{"formula": "IrAl₆Sn₂", "sg": "Amm2", "xc": "ML-r2SCAN+rVV10", "unscreened plasma energy of free electrons [eV]": 4.52}
{"formula": "Ag₃PdPt₆B₂", "sg": "R-3m", "xc": "ML-r2SCAN", "unscreened plasma energy of free electrons [eV]": 5.07}